Estimates, from a fitted model

# ML-estimated fundamental band gap [eV]; ML-estimated average atomic volume [Å³]; ML-estimated Debye temperature θ_D [K]; ML-estimated isotropic shear modulus [gigapascals]
Sr0.57Ba0.43Bi2ZnO5 | 2.7 16.30 260 31.1
Ba7Mg3Nb4O17S3 | 3.0 15.26 420 70
Rb0.12Cs1.88PtI6 | 1.3 40.5 110 6.3
AsO4PbSb | 3.1 17.17 210 17.1
H6PtBr0.01I5.99O20 | 2.3 12.89 250 16.2
BiBrMnSe2 | 1.3 25.9 170 16.9
BrSe8Si2Tb3 | 2.1 24.9 220 23.0
GaGe3NaTe8 | 0.9 31.9 160 10.7
Br0.25Pb0.75Te | 0.51 32.8 140 14.5
B2CdH14La2 | 3.7 10.25 350 21.3
K2Sn3Sb1.98Ga0.02Te10 | 0.78 35.7 140 9.6
Yb2Pr6S11 (R-3c) | 1.5 23.5 270 36.0
Cu0.13Ga1.87S2.6 | 2.5 21.4 310 24.7
BaBi2Mn3O15Ta2 | 2.0 12.47 380 73
PSb | 0.8 23.9 250 28.2
CrNbO7Sm2 (Fd-3m, cubic) | 2.7 12.26 490 90